Estimates, from a fitted model

Each compound, then its ML-estimated volume modulus [gigapascals]
RbSrPO4: 60
Ga$_2$(MnSi)$_3$: 114
Fe0.67Pt0.33: 164
Mg$_{2.95}$Y$_{0.05}$Sb$_{1.5}$Bi$_{0.5}$: 42.0
Sr$_6$Nd$_2$Zr$_4$O$_{17}$: 133
Cs$_2$Mn$_2$S$_3$O$_{12}$ [P2$_1$3]: 36.2
HfBi$_2$PtSe$_5$S: 43.1
Ba$_2$InPd$_2$: 46.0
TiMoAs$_4$O$_{14}$: 47.5
Sc8C7: 147
CePt3C: 158
Na$_3$CaZn$_2$F$_9$: 58
BVO4: 34.4
InNi3C [Pm-3m]: 173
InBSe$_3$: 34.2
NiO$_2$: 75
Cu2.7Ni0.3Fe4: 143
ordered SmYMoSe$_{1.5}$S$_{3.5}$: 77
Y$_{0.99}$La$_{0.01}$As$_{0.994}$P$_{0.006}$O$_4$: 142
Ba$_{0.96}$C$_{0.04}$N$_2$: 53
Rb$_4$Sn$_3$Te$_6$Se$_2$: 14.3
BaMo$_3$Se$_{10}$: 25.2
BaCe$_{0.7}$Y$_{0.3}$O$_{2.925}$: 106
Ba$_3$Fe$_6$Ti$_2$Si$_8$: 84
Ca$_{12}$EuGa$_4$N$_{14}$Zn$_2$: 93
Mg$_5$CoO$_6$ [C2/m]: 163
TiCu$_3$: 138
Ti$_6$Co$_2$SeN$_4$O$_{10}$: 141
OsAg2O4 [P-62m]: 77
Fe2O6: 15.6
Zr$_2$Ti$_4$Ge$_5$Ir$_4$: 188
Cs4N24: 16.5